Estimates, from a fitted model

ML-estimated room-temperature thermal conductivity [W/(m K)]
Bi$_{2}$MgS$_{4}$ | 1.01
cubic Zn$_{2}$Ge (Fm-3m) | 25.8
LiSc2Ga3O8 | 5.6
MgCd3S4 | 5.2
Sb$_{1.5}$S$_{0.5}$ | 1.09
R3 BaGa0.92In1.08SnSe6 | 0.51
Sc$_{2}$Cd$_{2}$Ga$_{2}$Ag$_{2}$Se$_{9}$ | 0.81
CuCr$_{1.84}$Sn$_{0.16}$S$_{4}$ | 2.03
Li$_{0.04}$Na$_{1.96}$O | 6.5
ZrNiAs | 8.3
NiBi$_{2}$S$_{4}$ | 1.09
CuSbTm | 8.2
EuFe$_{4}$Na$_{12}$ | 15.9
Cd$_{3}$AgBr$_{7}$ | 0.66
K$_{6}$BaTb$_{2}$Ge$_{7}$Se$_{21}$ | 0.63
Fe$_{3}$Ge$_{2}$Te$_{6}$ | 1.71
NaHg$_{2}$Br$_{5}$ | 0.357
BaLiZn$_{3}$Sn$_{3}$Sb$_{7}$ | 0.94
orthorhombic Co$_{12}$Zn$_{2}$P$_{7}$ (Pnma) | 3.01
Te$_{0.9}$S$_{0.1}$ | 1.25
Mg3SnO | 2.84
cubic Fe$_{0.1}$Cd$_{0.9}$S (Fm-3m) | 2.21
Mg$_{3}$Si$_{5}$ | 14.8
KZr$_{0.2}$I$_{0.8}$ | 0.91
Cu$_{3}$Hg$_{2}$O$_{5}$ | 3.39
FeP$_{3}$ | 17.7
CsRbPbBr$_{4}$ | 0.318
Sc$_{0.8}$Yb$_{1.2}$Ge$_{2}$O$_{7}$ | 3.90
Cr$_{2}$Ge$_{2}$Te$_{7}$WS$_{2}$ | 1.25
CuCr0.48Ba1.52S4 | 0.73
HfFeS$_{3}$ | 2.37
potassium gallium disulfide (KGaS$_{2}$) | 2.77